The numbers that follow are not calculations or measurements: all are machine-learned estimates of what the specified method would give. Some random noise has been added.

The ML-predicted r2SCAN+rVV10 separation energy per unit area (after relaxation, impurity kept on the side that minimizes the energy) for Os(0001)/Nb2O5(111) (B-type pentoxide structure) with 6.0 atoms of chlorine per square nanometre between film and substrate (remark: this method failed a lab check: a work of adhesion's change between two substrates) is about 0.38 J m⁻².
We report the ML-predicted r2SCAN separation energy per unit area (after relaxation, impurity kept on the side that minimizes the energy) for a film of Al(111) on SnO2(110) (rutile structure) with a sheet density of 2.3e14 boron atoms per cm² at the interface (remark: not checked against measurements) as 1.5 J m⁻².
Our ML-predicted r2SCAN estimate of the work of separation (relaxed, with the impurity staying on whichever surface gives the lower energy) for a layer of W(110) on a substrate of N-ended TaN(10-12) (tungsten carbide structure) with zirconium at 11.7 atoms per nm² sandwiched between them (remark: not checked against measurements) is 3.8 J m⁻².
Result for YB6(111) (calcium hexaboride structure) covered first with chlorine impurities at 9.2e14 cm⁻² and then with Al(111) (remark: not checked against measurements), ML-predicted r2SCAN level, work of separation after relaxation: 0.2 J m⁻².
For a pair made of antimony substituting for zirconium and interstitial cobalt in monoclinic zirconium oxide, ML-predicted HSE06 gives the complex binding energy (positive = bound) for neutral defects as about 0.6 eV.
